Neither calculated nor measured, every value below is a machine-learned model's estimate of what the named method would find. Some random noise has been added.

If ML-predicted HSE06 is used for Si containing the Fe interstitial attached to the vacancy-dopant cluster Sn2V (remark: all defects neutral), the resulting binding energy of the added interstitial is about 2.4 eV.
ML-predicted HSE06 predicts the sequential binding energy (energy with which the preformed neutral cluster holds one further neutral interstitial) for the SV complex in germanium after capturing an extra Ta atom between lattice sites to be 3.1 eV.
What does ML-predicted HSE06 give for the neutral-pair binding energy (positive when the pair is more stable than its separate neutral parts) of a defect pair in Ge with Ba occupying one Ge site next to a single N atom replacing Ge? about 2.8 eV.
In this work, the interstitial-to-cluster binding energy for one Pd atom in an interstitial position held at a vacant site bordered by two Be in substitutional positions in germanium (remark: all defects neutral) at the ML-predicted HSE06 level is 3.41 eV.
ML-predicted HSE06 | the complex formed when an extra Pd atom between lattice sites joins a cluster of two Bi substituted next to a vacancy in Si (Fd-3m) | capture energy (drop in energy on adding one neutral interstitial to the neutral cluster) | about 2.26 eV
Evaluating the complex binding energy (sum of the two neutral formation energies minus that of the neutral pair) for the Hf-on-Ge substitution in the first coordination shell of an extra Na atom between lattice sites in SiGe, ordered as zinc blende (the real alloy is random) with ML-predicted HSE06 gives 1.04 eV.
As for the nearest-neighbour configuration of one Pt atom in place of a host Ge atom and Hf at a site normally held by Ge in Ge, the defect-pair binding energy (all species neutral, positive for attraction) with ML-predicted HSE06 comes out at 1.5 eV.
The interstitial-to-cluster binding energy that ML-predicted HSE06 assigns to the defect in Si (Fd-3m) made by adding the Cr_i defect to a monovacancy with two P substituted in its first shell (remark: all defects neutral) is 2.9 eV.
Within the ML-predicted HSE06 approximation, the total neutral-cluster binding energy for a vacancy whose nearest neighbours include one S and three Zn in Si takes the value 8.4 eV.
According to ML-predicted HSE06, the trapping energy (energy released when the neutral cluster binds one more neutral interstitial) for a vacancy decorated with four Ga on adjacent substitutional sites in germanium with interstitial Au attached equals about 4.9 eV.
Here the neutral-state binding energy for the nearest-neighbour configuration of one Cr atom in place of a host Si atom and the vanadium interstitial in SiGe is given by ML-predicted HSE06 as 2.6 eV.
The entry for the Ni interstitial and a substitutional Sr atom on neighbouring sites in germanium records the ML-predicted HSE06 binding energy (separated minus paired, all defects neutral) as 1.7 eV.
